Source of all values: a machine-learned model estimating the named method's output, not calculations or measurements. Some random noise has been added.

For the pair dissociation energy (energy needed to split the neutral pair into isolated neutral defects) for the 1NN complex of Sb occupying one O site with Nb occupying one Ge site in GeO2 (P42/mnm), the surrogate HSE06 value is 0.9 eV.
For the Sb-on-Si substitution at the junction of HfN and Si(110) (remark: an idealized interface), the segregation energy (minimum dopant energy over interface sites minus its energy within the semiconductor) expected from surrogate r2SCAN is about -1.9 eV.
Surrogate HSE06 | the 1NN complex of an interstitial W atom with substitutional C on the O site in In2O3 (Ia-3) | binding energy (neutral pair relative to its separate neutral parts, positive if bound) | 3.9 eV
Method: surrogate r2SCAN+rVV10; property: interfacial work of separation (both surfaces relaxed, impurity retained by the one that binds it more strongly); structure: the Co(0001)/X2 oxyorthosilicate-type Y2SiO5(-111) interface with 1/4 ML of S (remark: this method failed a lab check: a work of adhesion's change between two substrates); value: about 0.62 J/m2.
According to surrogate HSE06, the neutral-pair binding energy (positive when the pair is more stable than its separate neutral parts) for S at a site normally held by O with the Ni_i defect as its nearest neighbour in rutile GeO2 equals 0.59 eV.
For a single W interstitial located at the Si(001)/amorphous Ta0.7Ga0.3O2.2 boundary (remark: an idealized interface; a learned potential made the glass), the surrogate r2SCAN interfacial segregation energy (energy at the preferred interface site, taking the semiconductor interior as zero) is -0.01 eV.
The surrogate r2SCAN functional places the relaxed separation work for rock salt-type TaN(110) covered first with B at 6.1 atoms per nm² and then with Sn(100) (remark: not checked against measurements) at 1.0 J/m2.
When the W(110)/α-cristobalite-type SiO2(101) interface after the addition of B at a coverage of 0.73 ML (remark: not checked against measurements) is treated with surrogate r2SCAN, the work of separation (relaxed separated slabs minus the joined interface, per unit area, with the impurity on its preferred side) is 0.1 J/m².
Surrogate r2SCAN | substitutional Be on the Si site at the boundary between Si(001) and a film of Mo3Ga (relaxed from COD 4003990) (remark: an idealized interface) | segregation energy (dopant energy at the best interface site minus that inside the semiconductor) | -2.3 eV
For reference, the surrogate HSE06 overall binding energy for the vacancy-centred N2C2V cluster in silicon (remark: all defects neutral) is about 6.2 eV.
Question: For an extra Ag atom between lattice sites at the buried interface of Sb-covered Si(111) (remark: an idealized interface), what is the minimum segregation energy (interface minus semiconductor interior, at the most favourable site) in surrogate r2SCAN? Answer: -2.04 eV.
With the surrogate HSE06 functional, the pair binding energy (energy of the isolated neutral defects minus that of the neutral pair) for the Ag-on-Te substitution adjacent to one Na atom adsorbed on the sheet in monolayer MoTe2 works out to about 1.13 eV.
Our surrogate r2SCAN estimate of the interfacial work of separation (both surfaces relaxed, impurity retained by the one that binds it more strongly) for the Sn(100)/LaGaO3(120) (orthorhombic perovskite structure) boundary decorated with 6.8 atoms/nm² of Cr (remark: not checked against measurements) is 1.0 J/m².
Evaluating the pair binding energy for Bi substituting for As with the B interstitial as its nearest neighbour in BAs (F-43m) (remark: all defects neutral) with surrogate HSE06 gives about -0.1 eV.
